Machine-learning estimates, not calculations

formula & space group & system & theory & result \\
\hline
4H-SiC & - & Be_C-F_i complex & ML-estimated HSE06 & binding energy (positive if they attract) (Be_C(-1) + F_i(+1) → Be_C–F_i(0)) 3.02 eV \\
bixbyite In2O3 & - & Cu in place of one In atom paired with a Si atom occupying an In site & surrogate HSE06 & equilibrium binding energy at the conduction band's bottom 1 eV \\
molybdenite (MoS2) & P63/mmc & Re-on-Mo substitution with Si occupying one Mo site as its nearest neighbour & estimated HSE06 & reaction energy gain for Re_Mo(+1) + Si_Mo(-2) → Re_Mo–Si_Mo(-1) 0.84 eV \\
rutile GeO2 & P42/mnm & vacancy of Ge next to a vacancy of Ge & surrogate HSE06 & pair binding energy for a Fermi level at the conduction band's bottom -4.33 eV \\
rutile SnO2 & - & Ca substituting for Sn adjacent to one Mn atom in place of a host Sn atom & ML-estimated HSE06 & binding energy with pair and constituents neutral 1.62 eV \\
monoclinic HfO2 & P21/c & Ba occupying one Hf site next to an extra N atom between lattice sites & ML-predicted HSE06 & pair binding energy (Ba_Hf(-2) + N_i(-1) → Ba_Hf–N_i(-3)) 0.1 eV \\
zinc-blende ZnSe & - & substitutional Cl on the Se site with As at a site normally held by Se as its nearest neighbour & ML-HSE06 & complex binding energy with E_F at the valence band's top -0.06 eV \\
wurtzite GaN & P63mc & nearest-neighbor pair of an extra, interstitial beryllium atom and a vacancy on the nitrogen site & ML-predicted HSE06 & fixed-charge binding energy for v_N(-1) + Be_i(+2) → v_N–Be_i(+1) 2.68 eV \\
rhombohedral LaAlO3 & R-3c & complex of an Ag_La substitution and interstitial Ni & ML-HSE06 & binding energy associated with Ag_La(-1) + Ni_i(+3) → Ag_La–Ni_i(+2) 2.29 eV \\
wurtzite AlN & - & one Cd atom in place of a host Al atom with Cl substituting for N as its nearest neighbour & ML-estimated HSE06 & pair binding energy at total charge -1 0.71 eV \\
alpha-Al2O3 & - & Be_Al-Ge_Al pair & surrogate HSE06 & neutral complex dissociation energy 5.48 eV \\
monoclinic ZrO2 & P21/c & interstitial O and substitutional S on the O site side by side & ML-estimated HSE06 & complex binding energy, S_O(+2) + O_i(0) → S_O–O_i(+2) 2.72 eV \\